# Surrogate-model predictions (not first-principles results)

[ML-HSE06] Cd2YNi2TlO7 [#123]: sub-bandgap reflectance = 0.145
[ML-r2SCAN] CaGaSiO4F [C2/c]: sub-bandgap reflectance = 0.071
[ML-HSE06] rutile-type VF2: sub-bandgap reflectance = 0.0463
[ML-HSE06] Pb10CBr7F17 [#160]: sub-bandgap reflectance = 0.098
[ML-r²SCAN+U] Mo2InAlO8 [#14]: sub-bandgap reflectance = 0.110
[ML-HSE06] AgHgAlF6 [P-31c]: sub-bandgap reflectance = 0.0458
[ML-HSE06] HgBaS2 [I-42d]: sub-bandgap reflectance = 0.174
[ML-r2SCAN] PtBa4O6 [#167]: sub-bandgap reflectance = 0.135